Surrogate-model predictions for real and hypothetical materials (not simulated directly).

We ran ML-DFT-r2SCAN on Ti3Au2Al4 [C2/m] and found that its resistivity–mean free path product along the worst axis is 33.8 ×10⁻¹⁶ Ω m².

When ScCrSi [Pnma] is calculated with ML-DFT-r2SCAN, the Poisson's ratio is 0.191.

When amorphous Mo–Zn (53 at.% Mo and 47 at.% Zn) is calculated with ML-DFT-r2SCAN (remark: a learned potential made the glass), the average bond distance is 2.776 angstrom.

We ran ML-DFT-r2SCAN on Ni3Ga [P4/mmm] and found that its magnitude of the spin polarisation P at the Fermi energy is 59.4 %.

When Hf6Ni7Sb2As14 [Pnma] is calculated with ML-DFT-r2SCAN, the 700–1350 nm absorption cross section per volume of a sphere in water in the small-particle limit is 4.72 μm²/μm³.

We ran ML-DFT-r2SCAN on Zn9CdTe3MoO22 [P-1] and found that its energy separation to the next conduction band is 0.54 eV.

When LaTi2 [Imma] is calculated with ML-DFT-r2SCAN, the vibrational free energy F_vib at T = 100 K is 19.8 meV/atom.

When VHfO4 [P-1] is calculated with ML-r2SCAN+U, the electron DOS mass mde is 7.4 m0.